Machine-learning estimates, not calculations

wurtzite AlN, migration of the silicon interstitial, -2 charge state; ML-predicted r²SCAN; migration barrier 1.41 eV
monoclinic ZrO₂, vacancy-mediated aluminum diffusion on the zirconium sublattice, -5 charge state; ML-predicted r²SCAN; migration barrier 2.23 eV